Calculated results with some random noise added

At the approximate hybrid DFT (HSE06) level, Al on Sc's site next to N on O's site in cubic Sc2O3 in Ia-3 shows a complex binding energy (positive if bound) for Al_Sc^× + N_O^× ⇌ (Al_Sc–N_O)^× of 0.29 eV. At the approximate hybrid DFT (HSE06) level, the oxygen-boron pair (O_N–B_Al) in AlN shows a complex binding energy (positive if bound) for neutral defects of 1.32 eV. According to approximate hybrid DFT (HSE06), the nickel-phosphorus pair (Ni_i–P_Si) in Si has a charge-state transition level (+/0) referenced to the VBM of 0.93 eV. At the approximate hybrid DFT (HSE06) level, sulfur interstitial migration in θ-Al2O3 (-2 charge state) shows an E_m along [0 1 0] of 1.7 eV. According to approximate hybrid DFT (HSE06), the tungsten-sulfur pair (W_Hf–S_O) in m-HfO2 (remark: a level of S_O–W_Hf may be missing) has a complex binding energy (positive if bound) for S_O^× + W_Hf^× ⇌ (S_O–W_Hf)^× of 0.39 eV. According to approximate hybrid DFT (HSE06), the vacancy-zinc pair (V_In–Zn_Ga) in InGaZnO4 in No. 10 (atomically ordered alloy) (remark: Zn_Ga–v_In(0) can rearrange into a lower defect; the host may rearrange around Zn_Ga–v_In(0); Zn_Ga–v_In can rearrange into a lower defect; the host may rearrange around v_In(0)) has a complex binding energy (positive if bound) for Zn_Ga^× + V_In^× ⇌ (Zn_Ga–V_In)^× of 0.85 eV. According to approximate hybrid DFT (HSE06), B on Si's site next to interstitial Li in α-quartz SiO2 in P3221 (remark: the host may rearrange around B_Si–Li_i(-2); some electrons of B_Si–Li_i(-2) may be the host's own; B_Si–Li_i(-2) may not be converged) has a charge-state transition level (0/2-) referenced to the VBM of 7.75 eV. At the approximate hybrid DFT (HSE06) level, Al on Si's site next to O on N's site in Si2N2O in Cmc21 (remark: the host may rearrange around Al_Si–O_N(-2)) shows a charge-state transition level (0/2-) referenced to the VBM of 4.97 eV. According to approximate hybrid DFT (HSE06), Ti on Hf's site next to Y on Hf's site in HfZrO4 in Pc (an ordered alloy) has a complex binding energy (positive if bound) for Fermi energy at the conduction band edge of -0.42 eV. At the approximate hybrid DFT (HSE06) level, the zinc-calcium pair (Zn_Ga–Ca_Ga) in beta-Ga2O3 in No. 12 shows a complex binding energy (positive if bound) for Ca_Ga^× + Zn_Ga^× ⇌ (Ca_Ga–Zn_Ga)^× of 0.34 eV. According to approximate hybrid DFT (HSE06), the oxygen-tin pair (O_i–Sn_In) in c-In2O3 has a charge-state transition level (+/-) referenced to the VBM of 2.04 eV. At the approximate hybrid DFT (HSE06) level, the vacancy-silicon pair (V_O–Si_La) in hexagonal La2O3 (remark: the host may rearrange around Si_La–v_O(-3)) shows a complex binding energy (positive if bound) for Si_La′ + V_O′′ ⇌ (Si_La–V_O)′′′ of 0.75 eV.